A fitted model's guesses for known or invented materials.

| Compound | Symmetry | System | Theory | Remark | (0/1-) charge transition level above the VBM [eV] |
|---|---|---|---|---|---|
| La2N2S | C2/c | point defect Si_N | ML-HSE06 | further charges may be stable | 0.77 |